# Surrogate-model predictions for possibly hypothetical materials

With ML-r2SCAN+rVV10, we obtain for Rb4TlBr5 in I4/m (remark: without LO-TO splitting) a highest zone-center phonon frequency of 121 cm-1. Calculations on a Sr2LaBiO6(001) slab in P-42m with ML-r²SCAN yield a surface energy of 0.92 J/m2. With ML-r2SCAN with HSE06 band edges, we obtain for a Sr interstitial in Sr4Ge2RuSe2S8 in I-4 (at the chemical potential limit most favorable to the defect) (remark: further charges may be stable) a formation energy with Fermi level in mid gap of 3.18 eV. With ML-r2SCAN+rVV10, we obtain for amorphous Ag51Zn32Ga17 oxide (remark: a learned potential made the glass) a density of 6.51 g/cm³. With ML-r2SCAN+rVV10, we obtain for LiBaAgGeS4 in I-4 a mean lattice thermal conductivity with one isotope of each element at 300 K by the Boltzmann equation in r2SCAN of 1.41 W/(m K). Calculations on amorphous Fe73B21Ag6 with ML-r²SCAN (remark: a learned potential made the glass) yield a density of 7.53 g/cm³. With ML-r²SCAN, we obtain for InAlF6 in Pbcn a predicted band gap of 5.94 eV. With ML-r2SCAN+rVV10, we obtain for C15 NdMg2 (100) on a zinc-blende ZnTe (100) substrate (remark: this method failed a lab check) a work of separation of 1.75 J/m². Calculations on Y4RuTe3 in Cmmm with ML-r2SCAN+rVV10 yield a predicted band gap of 0.00 eV. Calculations on La6AuZn2 in Fmmm with ML-r²SCAN yield a shear modulus of 19.4 GPa. Calculations on the Ni (001)/B-terminated VB2 (0001) interface with ML-r2SCAN+rVV10 (remark: this method failed a lab check) yield a work of separation of 5.02 J/m². Calculations on Li2ZnSiSe4 in I-4 with ML-r²SCAN yield a shear modulus of 18.9 GPa. With an ML model of a dielectric-dependent hybrid with spin–orbit coupling, we obtain for the junction between K0.5Ag0.5TaO3 and KTa0.5Sb0.5O3, strained to K0.5Ag0.5TaO3 (001) (remark: this method failed a lab check) a hole barrier from the first layer into the second of 0.65 eV. With ML-r2SCAN+rVV10 with HSE06 band edges, we obtain for a S interstitial in In2TeS2 in I4_1md (remark: further charges may be stable) a transition level above valence band (+1/0) of 0.36 eV. With ML-r2SCAN+rVV10, we obtain for the CoAl (110)/α-cristobalite-structured SiO2 (101) interface (remark: this method failed a lab check) a work of separation of 0.22 J/m². With ML-HSE, we obtain for ScSe5 in Cmcm a predicted band gap of 0.00 eV. Calculations on Cu2PdSiTe4 in I-42m with ML-r²SCAN yield a predicted band gap of 0.00 eV. With ML-r²SCAN, we obtain for a Mg3Hg2F10(10-10) slab in P6_3/mcm a surface energy of 0.59 J/m2. With ML-r²SCAN, we obtain for the (02-21) surface of LiAl2Mo3O8 in R-3m an adsorption energy of H2O by r2SCAN of -1.51 eV. With ML-r2SCAN+rVV10, we obtain for the Cu3Au (111)/YPO4 (100) interface (remark: this method failed a lab check) a work of separation of 0.71 J/m². With ML-r²SCAN, we obtain for Ca3InGa3 in C2/m a plasma frequency of 2.90 eV. With ML-r2SCAN+rVV10, we obtain for TlCs3O4Cl2 in Amm2 a mean electron effective mass of 1.25 m_e. Calculations on K3Y2SbTe6 in C2/m with ML-HSE yield a predicted band gap of 2.40 eV. Calculations on a-Ta0.45Hf0.28Ti0.27O2.23 with ML-r2SCAN with HSE06's shift (remark: a learned potential made the glass; this method failed a lab check) yield a predicted Tauc gap of 4.38 eV. With ML-r²SCAN, we obtain for an ErBi2O4I(001) slab in P4/mmm (from the bulk band edges) (remark: 4f levels left out) an ionization energy of 6.78 eV. With ML-r²SCAN, we obtain for amorphous Hf84Zr8Si8 oxide (remark: a learned potential made the glass) a static dielectric constant of 18.1. Calculations on cubic TiNiSn (110) covered by triclinic In4Sn3O12 (001), coincidence cell 2 with ML-r2SCAN+rVV10 with HSE06 band edges yield a valence offset (film less substrate) of -2.76 eV. Calculations on a-Hf0.51Si0.25Sr0.24O1.76 with ML-r2SCAN with HSE06's shift (remark: a learned potential made the glass; this method failed a lab check) yield a predicted Tauc gap of 5.78 eV. Calculations on a dilute Ba solute in Sb in Fm-3m with ML-r²SCAN yield a heat of solution from its element of -1.47 eV. Calculations on the Zn_Ni + Ni_Zn antisite pair in Cu2ZnNiO5 in Cm (charge: 0) with ML-r2SCAN+U yield an energy to exchange two nearby atoms of -0.09 eV. With ML-r2SCAN+U, we obtain for the (10-1) surface of Co3O2F4 in P21/c (from the bulk band edges) an ionization energy of 6.89 eV. Calculations on CuScTe2 in C2/m with ML-r²SCAN (remark: without LO-TO splitting) yield a highest zone-center phonon frequency of 237 cm-1.